Estimates, from a fitted model

# ML-estimated volume per atom [Å^3]
Pr2SiSO4 15.30
Mn₂SiTe₄ 28.2
ZnK₂O₂ (P2₁2₁2₁, No. 19) 17.54
EuCuAsS₄ 21.8
BiPt₀.₈Rh₀.₂ 21.7
Ga₈Al₆TiGd₂O₂₆ 10.06
SiPt3 14.41
BaH₄NClO₅ 12.41
Pd0.05Eu0.95S 26.2
Cs2Ag2P2O7 18.18
Ti0.2375Si0.0125Zr0.25Hf0.25Sn0.25O2 11.45
NbNa₃S₄ 22.9
CsPrO₁.₉Te₀.₁ (R-3m, No. 166) 21.6
SrB₂CuO₅ 11.81
GeSb1.8Y4.2Te10 30.0
NbCdH₅C₂O₄ (Pmn2₁, No. 31) 11.18
PdRb₂KO₅ 18.37
Zn₂RbBO₃F₂ 15.57
BaCClNO 18.82
Na₂B₂As₃ 20.5
BePb₀.₉₂Ni₀.₀₈F₄ 12.95
BeSeO₄ (beryllium selenate) 12.44
K₂CoH₁₂C₆O₁₂ (C2/m, No. 12) 10.72
Cd₃Nb₂PBrO₉ 14.41
BAsH₉C₃F₃ 10.40
BiRbC₄N₄O₄ 14.80
MgB12(H5O12)2 9.06
Re₃Er₂Si₆ 16.22
K2LaPWO8 15.74
Ce4Si9Ir13 (Pmmn) 16.22
Ru2Te4Cl2O11 15.83
H₉InN₃I₃ (P2₁/m, No. 11) 16.73